Estimates from a network trained on simulations for real and hypothetical materials

1. orthorhombic TaZn3 (Imm2): ML-r²SCAN reflectance R(λ_dip) 43.7 %